Machine-learning estimates, not calculations

ML-predicted r2SCAN+rVV10 run on Pm-3m ScPt(110) on I41md NbP(001) finished: work per unit area to separate the interface into two free surfaces = 3.3 J/m^2
ML-predicted r2SCAN+rVV10 run on Pm-3m ErMg (100) on I-4 Zr3Te (110) finished: work per unit area to separate the interface into two free surfaces = 2.6 J/m^2